Machine-learning estimates, not calculations

P-3m1 ZrTe2(0001) on Fm-3m ThO2(111); ML-predicted r2SCAN+rVV10 (remark: this method failed a lab check: work of separation); work of interfacial separation 0.6 J/m²
LaPt<sub>2</sub>(111)/NbTe<sub>4</sub>(111) interface; ML-predicted r2SCAN+rVV10; work of interfacial separation 2.5 J/m²
Nb<sub>3</sub>Pt(100)/LaCu<sub>2</sub>(0001) interface; ML-predicted r2SCAN+rVV10; work of interfacial separation 3.8 J/m²
SrS<sub>2</sub>(100)/Ge(100) interface; ML-predicted r2SCAN+rVV10; work of interfacial separation 1 J/m²
CuAu<sub>3</sub>(100)/InGaO<sub>3</sub>(11-20) interface; ML-predicted r2SCAN+rVV10 (remark: this method failed a lab check: work of separation); work of interfacial separation 1.5 J/m²
Cu(100)/TmTl(111) interface; ML-predicted r2SCAN+rVV10; work of interfacial separation 2.4 J/m²
Ta<sub>2</sub>Se(001)/TiSi<sub>2</sub>(001) [Cmcm] interface; ML-predicted r2SCAN+rVV10; work of interfacial separation 0.5 J/m²
Cu<sub>6</sub>Sn<sub>5</sub>(100)/NiAl(110) interface; ML-predicted r2SCAN+rVV10; work of interfacial separation 2.1 J/m²
Ge(111)/MgF<sub>2</sub>(110) interface; ML-predicted r2SCAN+rVV10; work of interfacial separation 0.5 J/m²
BaBr<sub>2</sub>(001)/ZnPtF<sub>6</sub>(01-12) interface; ML-predicted r2SCAN+rVV10; work of interfacial separation 0.4 J/m²
ZrGe(110)/HfSi<sub>2</sub>(021) interface; ML-predicted r2SCAN+rVV10; work of interfacial separation 2.5 J/m²
SrCeN<sub>2</sub>(10-14)/BaO<sub>2</sub>(001) interface; ML-predicted r2SCAN+rVV10; work of interfacial separation 1.4 J/m²
Pnma NiSi(001) on P42/nmc HfO2(001); ML-predicted r2SCAN+rVV10 (remark: this method failed a lab check: work of separation); work of interfacial separation 1.6 J/m²
YMg(110)/Mo<sub>2</sub>C(010) interface; ML-predicted r2SCAN+rVV10; work of interfacial separation 3.6 J/m²
Mg(10-10)/cubic ZnS(100) interface; ML-predicted r2SCAN+rVV10 (remark: this method failed a lab check: work of separation); work of interfacial separation 1.1 J/m²
Sb<sub>2</sub>Te(0001)/YGe(111) interface; ML-predicted r2SCAN+rVV10; work of interfacial separation 0.8 J/m²
Pm-3m MgAu(110) on Fm-3m LaP(100); ML-predicted r2SCAN+rVV10 (remark: this method failed a lab check: work of separation); work of interfacial separation 1.1 J/m²
Pbcn Mo2C(101) on Imm2 Cu2GeTe3(010); ML-predicted r2SCAN+rVV10; work of interfacial separation 2.6 J/m²
I4/mmm NbPd3(101) on P63mc PbI2(0001); ML-predicted r2SCAN+rVV10 (remark: this method failed a lab check: work of separation); work of interfacial separation 1.1 J/m²
PdAs<sub>2</sub>(110)/WTe<sub>2</sub>(001) interface; ML-predicted r2SCAN+rVV10; work of interfacial separation 0.6 J/m²
P63/mmc Cr2AlC(10-10) on Fm-3m LaS(100); ML-predicted r2SCAN+rVV10; work of interfacial separation 1.1 J/m²
SmRh(110)/Ca<sub>2</sub>AsI(10-14) interface; ML-predicted r2SCAN+rVV10 (remark: this method failed a lab check: work of separation); work of interfacial separation 1.1 J/m²
Ta<sub>3</sub>B<sub>2</sub>(100)/W<sub>2</sub>C(010) interface; ML-predicted r2SCAN+rVV10; work of interfacial separation 5.5 J/m²
Cmcm NiB(010) on P-3m1 MgBe2N2(0001); ML-predicted r2SCAN+rVV10 (remark: this method failed a lab check: work of separation); work of interfacial separation 0.9 J/m²
Ag(111)/AlGaN<sub>2</sub>(010) [wurtzite (10-10)] interface; ML-predicted r2SCAN+rVV10 (remark: this method failed a lab check: work of separation); work of interfacial separation 1.4 J/m²
Fe<sub>4</sub>N(110)/AlN(11-20) interface; ML-predicted r2SCAN+rVV10 (remark: this method failed a lab check: work of separation); work of interfacial separation 2.6 J/m²
YB<sub>12</sub>(110)/TiSi<sub>2</sub>(010) [Cmcm] interface; ML-predicted r2SCAN+rVV10; work of interfacial separation 3.6 J/m²
CuAl2-structured Ta<sub>2</sub>Si(101) with a K(110) overlayer; ML-predicted r2SCAN+rVV10 (remark: this method has passed no lab check, and failed one on pairs that react); work of separation (WoS) 1 J/m²
TiC(100)/Y<sub>2</sub>C<sub>3</sub>(100) interface; ML-predicted r2SCAN+rVV10; work of interfacial separation 1.8 J/m²
PtSi(101)/IrGe(011) interface; ML-predicted r2SCAN+rVV10; work of interfacial separation 2.5 J/m²
Ta<sub>2</sub>Ni(101)/K<sub>2</sub>Se<sub>3</sub>(110) interface; ML-predicted r2SCAN+rVV10 (remark: this method failed a lab check: work of separation); work of interfacial separation 2.8 J/m²
NdB<sub>3</sub>O<sub>6</sub>(10-1)/AgCuS(010) interface; ML-predicted r2SCAN+rVV10; work of interfacial separation 0.4 J/m²